compound; theory; remark; result
GeAsSbTe glass (atomic ratio Ge:As:Sb:Te = 16:37:34:13); ML-r2SCAN+D3; a learned potential made the glass; estimated gap without tail states 1.06 eV
GeSbTeSe glass (atomic ratio Ge:Sb:Te:Se = 8:12:55:25); ML-r2SCAN+D3; a learned potential made the glass; estimated gap without tail states 1.03 eV
Si–Y–Mg–O glass (20.6 at.% Si, 9.3 at.% Y, 7.5 at.% Mg and 62.6 at.% O); ML-HSE; a learned potential made the glass; estimated band gap Eg including band-tail states 5.67 eV
GeSiSbS glass (atomic ratio Ge:Si:Sb:S = 15:13:12:60); ML-r2SCAN+D3; a learned potential made the glass; estimated gap without tail states 2.16 eV
Sc–Te–O glass (25.6 at.% Sc, 12 at.% Te and 62.4 at.% O); ML-r²SCAN; a learned potential made the glass; estimated band gap Eg including band-tail states 3.04 eV
Si–Al–O–N glass (35 at.% Si, 1.8 at.% Al, 44.2 at.% O and 19 at.% N); ML-r²SCAN; a learned potential made the glass; estimated band gap Eg including band-tail states 3.84 eV
Si–Mg–O–N glass (29.6 at.% Si, 7.9 at.% Mg, 53.8 at.% O and 8.8 at.% N); ML-r²SCAN; a learned potential made the glass; estimated band gap Eg including band-tail states 3.82 eV
AsTeSe glass (atomic ratio As:Te:Se = 11:18:71); ML-r2SCAN+D3; a learned potential made the glass; estimated gap without tail states 1.29 eV
amorphous Si80Y20 oxynitride with 30% N; ML-HSE; a learned potential made the glass; estimated band gap Eg including band-tail states 4.62 eV
GaGeTeSe glass (atomic ratio Ga:Ge:Te:Se = 4:17:36:43); ML-r2SCAN+D3; a learned potential made the glass; estimated gap without tail states 1.25 eV
SiAsSbTeS glass (atomic ratio Si:As:Sb:Te:S = 23:13:11:32:21); ML-r2SCAN+D3; a learned potential made the glass; estimated gap without tail states 1.52 eV
Ge–Sc–Ta–Ti–O–N glass (24.3 at.% Ge, 6.9 at.% Sc, 3.6 at.% Ta, 1.5 at.% Ti, 49 at.% O and 14.6 at.% N); ML-HSE; a learned potential made the glass; estimated band gap Eg including band-tail states 3.73 eV